Crystal; Symmetry; Case; Functional; Defect formation energy [eV]
intermetallic Y₂NiRh₃Ti₄; P-4m2; neutral Ni vacancy, Ni-rich; ML-r²SCAN; 1.6
lanthanum rhodium silicide (LaRhSi₂); Cmcm; neutral La vacancy, La-rich; ML-r²SCAN; 5.0
BaMg2Al3Pd18; P4/nmm; neutral Pd vacancy, Pd-rich; ML-r²SCAN; 0.7
nickel germanide (NiGe); Cmcm; neutral Ni vacancy, Ni-rich; ML-r²SCAN; 0.9
silver calcium gallium telluride (AgCa₂GaTe₄); I-42m; neutral Ag vacancy, Ag-rich; ML-r²SCAN; 0.8
KBa3SiS3; P-1; neutral S vacancy, S-rich; ML-r²SCAN; 4.9
LaMoN3; C2/c; neutral N vacancy, N-rich; ML-r²SCAN; 2.5
potassium gold sulfide (K₃AuS₂); Pmna; neutral S vacancy, S-rich; ML-r²SCAN+rVV10; 3.2
CaYAuSi3; Fmmm; neutral Au vacancy, Au-rich; ML-r²SCAN; 1.9
intermetallic Mg₇Zn₅Cu₂Sn; P-3m1; neutral Zn vacancy, Zn-rich; ML-PBEsol; 0.1
cadmium chromium sulfide (CdCr₂S₄); Fd-3m; neutral Cr vacancy, Cr-rich; ML-r²SCAN; 5.3
yttrium scandium oxide (YScO₃); Pnma; neutral O vacancy, O-rich; ML-r²SCAN; 7.1